Surrogate-model predictions

1. hexagonal La$_{2}$O$_{3}$, complex formed by a nitrogen-on-oxygen substitution and a lithium-on-lanthanum substitution (N$_{\mathrm{O}}$–Li$_{\mathrm{La}}$): surrogate HSE06 (remark: shallow levels aren't counted) (3+/5+) thermodynamic transition level above the valence band edge 1.15 eV
2. m-HfO$_{2}$, complex formed by lithium at an interstitial site and a potassium-on-hafnium substitution (Li$_{\mathrm{i}}$–K$_{\mathrm{Hf}}$): ML-estimated HSE06 binding energy E$_{b}$ (K$_{\mathrm{Hf}}$ (q = +1) + Li$_{\mathrm{i}}$ (q = +1) ⇌ (K$_{\mathrm{Hf}}$-Li$_{\mathrm{i}}$) (q = +2), isolated defects minus complex) 0.14 eV
3. Si-I, complex formed by iron at an interstitial site and fluorine on a lattice site (Fe$_{\mathrm{i}}$–F$_{\mathrm{Si}}$): ML-estimated HSE06 (remark: shallow levels aren't counted) (+/2+) thermodynamic transition level above the valence band edge 0.14 eV
4. monoclinic ZrO2 (P21/c), Hf on Zr's site next to Te on O's site: estimated HSE06 binding energy E$_{b}$ (Hf$_{\mathrm{Zr}}$ (q = 0) + Te$_{\mathrm{O}}$ (q = +4) ⇌ (Hf$_{\mathrm{Zr}}$-Te$_{\mathrm{O}}$) (q = +4), isolated defects minus complex) 0.16 eV
5. 2H-MoS$_{2}$, complex formed by carbon at an interstitial site and a nitrogen-on-sulfur substitution (C$_{\mathrm{i}}$–N$_{\mathrm{S}}$): estimated HSE06 (remark: shallow levels aren't counted) (−/+) thermodynamic transition level above the valence band edge 1.36 eV
6. cubic BAs (F-43m), N on As's site next to Zr on B's site: ML-HSE06 (remark: shallow levels aren't counted) (−/0) thermodynamic transition level above the valence band edge 1.69 eV
7. zincblende GaAs, complex formed by iron at an interstitial site and a chlorine-on-arsenic substitution (Fe$_{\mathrm{i}}$–Cl$_{\mathrm{As}}$): surrogate HSE06 binding energy E$_{b}$ (Cl$_{\mathrm{As}}$ (q = +2) + Fe$_{\mathrm{i}}$ (q = 0) ⇌ (Cl$_{\mathrm{As}}$-Fe$_{\mathrm{i}}$) (q = +2), isolated defects minus complex) 0.22 eV
8. hexagonal BeO (P6$_{3}$mc), scandium–vacancy pair moving on the beryllium sublattice, wurtzite, q=-1: ML-estimated r2SCAN migration barrier 2.79 eV
9. zincblende InP (F$\bar{4}$3m), complex formed by an antimony-on-indium substitution and a fluorine-on-phosphorus substitution (Sb$_{\mathrm{In}}$–F$_{\mathrm{P}}$): estimated HSE06 binding energy E$_{b}$ (F$_{\mathrm{P}}$ (q = 0) + Sb$_{\mathrm{In}}$ (q = +1) ⇌ (F$_{\mathrm{P}}$-Sb$_{\mathrm{In}}$) (q = +1), isolated defects minus complex) 1.16 eV
10. beta-Ga$_{2}$O$_{3}$ (C2/m), complex formed by a tellurium-on-oxygen substitution and a silicon-on-oxygen substitution (Te$_{\mathrm{O}}$–Si$_{\mathrm{O}}$): estimated HSE06 binding energy E$_{b}$ (neutral pair from neutral constituents, isolated defects minus complex) 0.83 eV
11. MgO (Fm-3m), K on Mg's site next to Ti on Mg's site: ML-estimated HSE06 binding energy E$_{b}$ (neutral pair from neutral constituents, isolated defects minus complex) 4.8 eV
12. rutile TiO$_{2}$, complex formed by a silicon-on-titanium substitution and a lutetium-on-titanium substitution (Si$_{\mathrm{Ti}}$–Lu$_{\mathrm{Ti}}$): ML-HSE06 (remark: shallow levels aren't counted) (−/0) thermodynamic transition level above the valence band edge 0.51 eV